Learned estimates of DFT results

In0.75Ga0.25As0.625P0.375–Ga0.625In0.375Sb heterointerface, strained to AlAs (001) by ML-HSE06+SOC (remark: this method failed a lab check) => valence-band edge of In0.75Ga0.25As0.625P0.375 above that of In0.375Ga0.625Sb -1.19 eV
In0.8125Al0.1875As0.8125P0.1875–AlSb0.4375As0.5625 heterointerface, strained to InP (001) by ML-HSE06+SOC (remark: this method failed a lab check) => valence-band edge of In0.8125Al0.1875As0.8125P0.1875 above that of AlAs0.5625Sb0.4375 -0.05 eV
CdTe/GaSb on GaSb(001) by ML-HSE06+SOC (remark: this method failed a lab check) => valence-band edge of CdTe above that of GaSb -0.54 eV
Ge0.3125Si0.6875–Ge0.75Si0.25 heterointerface, strained to Si0.75Ge0.25 (110) by ML-HSE06+SOC (remark: this method failed a lab check) => valence-band edge of Si0.6875Ge0.3125 above that of Si0.25Ge0.75 -0.46 eV
Ge0.28125Si0.71875–MgSe0.5S0.5 heterointerface, strained to Ge (110) by ML-HSE06+SOC (remark: this method failed a lab check) => valence-band edge of Si0.71875Ge0.28125 above that of MgS0.5Se0.5 2.19 eV
InSb0.125P0.875–In0.3125Al0.5625Ga0.125Sb heterointerface, strained to InP (110) by ML-HSE06+SOC (remark: this method failed a lab check) => valence-band edge of InP0.875Sb0.125 above that of In0.3125Al0.5625Ga0.125Sb -0.86 eV
In0.6875Ga0.3125As0.6875P0.3125–Ga0.6875In0.3125As heterointerface, strained to Al0.875Ga0.125Sb (110) by ML-HSE06+SOC (remark: this method failed a lab check) => valence-band edge of In0.6875Ga0.3125As0.6875P0.3125 above that of In0.3125Ga0.6875As -0.17 eV
GaP0.0625As0.9375–Mg0.3125Zn0.6875Se heterointerface, strained to InP (110) by ML-HSE06+SOC (remark: this method failed a lab check) => valence-band edge of GaAs0.9375P0.0625 above that of Zn0.6875Mg0.3125Se 1.25 eV